{"compound": "HfGe2(010)/Te2O5(001) stack", "method": "ML-r2SCAN+rVV10 with HSE06 band edges", "remark": "this method failed a lab check", "electron Schottky barrier [eV]": 0.53}